Approximate values from a learned model for real and hypothetical materials (not simulated directly)

Hg2Mn3O8 [P63mc]
functional: ML-r2SCANh
electronic part of the relative permittivity (ε_el): 6.7

yttrium orthosilicate (Y2SiO5) [Pnma, orthorhombic]
functional: ML-r2SCAN
electronic part of the relative permittivity (ε_el): 3.5

HgGa2SeS3 [P1, triclinic]
functional: ML-r2SCANh
electronic part of the relative permittivity (ε_el): 6.0

Li2Cr3SbO8 [P2_1/m, monoclinic]
functional: ML-r2SCAN+U and HSE06
electronic part of the relative permittivity (ε_el): 3.9

Ca2Ge5N8 [Cc, monoclinic]
functional: ML-HSE06, on the structure from r2SCAN
high-frequency dielectric constant (HSE06): 4.6

YRuO4 [C2, monoclinic]
functional: ML-r2SCAN+U and HSE06
electronic part of the relative permittivity (ε_el): 6.9

Sc2Ga30BiN33 [P-3m1, trigonal]
functional: ML-HSE06
electronic part of the relative permittivity (ε_el): 5.7

CuBi2Cl5 [C2/c]
functional: ML-HSE06
electronic part of the relative permittivity (ε_el): 5.1

Fe2CoBr6F3 [Pmm2, orthorhombic]
functional: ML-r2SCAN+U and HSE06
electronic part of the relative permittivity (ε_el): 4.4

zinc metasilicate (ZnSiO3) [R-3, rhombohedral]
functional: ML-r2SCAN
electronic part of the relative permittivity (ε_el): 3.5

NaLiMnSe2 [P3m1, trigonal]
functional: ML-r2SCAN
high-frequency dielectric constant ε_∞ (r2SCAN): 4.8

Cs4FeRuO6 [C2, monoclinic]
functional: ML-r2SCAN+U and HSE06
electronic part of the relative permittivity (ε_el): 4.0

Sm4ZrPbS10 [Pnma, orthorhombic]
functional: ML-r2SCAN
electronic part of the relative permittivity (ε_el): 9

sodium metavanadate (NaVO3) [Pbcn, orthorhombic]
functional: ML-r2SCAN
electronic part of the relative permittivity (ε_el): 3.2

columbite-type manganese metavanadate
functional: ML-HSE06, on the structure from r2SCAN+U
electronic part of the relative permittivity (ε_el): 6.4

BaF2 [P63/mmc]
functional: ML-HSE06
electronic part of the relative permittivity (ε_el): 2.4